Machine-learning estimates, not calculations

ML-r2SCAN+rVV10 gives I4/mmm ZrH2(101) on I-42d SiO2(001) (remark: this method failed a lab check: work of separation) an interfacial work of separation of 1.84 J/m2.
ML-r2SCAN+rVV10 gives NiSb2(101)/Al(100) an interfacial work of separation of 1.48 J/m2.
ML-r2SCAN+rVV10 gives CuS(0001)/Pt2Si3(0001) an interfacial work of separation of 2.55 J/m2.
ML-r2SCAN+rVV10 gives Fm-3m HfN(100) on Pm-3m NdHg(110) an interfacial work of separation of 1.82 J/m2.
ML-r2SCAN+rVV10 predicts that Fm-3m LaSb(100) on Fd-3m ScNi2(100) has an interfacial work of separation of 2.4 J/m2.
ML-r2SCAN+rVV10 predicts that ZnO(11-20)/Sm2O2S(01-11) has an interfacial work of separation of 1.28 J/m2.
ML-r2SCAN+rVV10 gives cubic CdS(110)/Rb2PbCl6(110) an interfacial work of separation of 0.22 J/m2.
ML-r2SCAN+rVV10 gives ThIr5(10-10)/MgPSe3(0001) (remark: this method failed a lab check: work of separation) an interfacial work of separation of 2.2 J/m2.